compound; space group; theory; maximum thickness-mode electromechanical coupling coefficient k_t² [%]
C2H2O4Hf; #19; ML-r2SCAN+rVV10 and r2SCAN; 0.1
SrCaLa4O8; #44; ML-r²SCAN; 0.5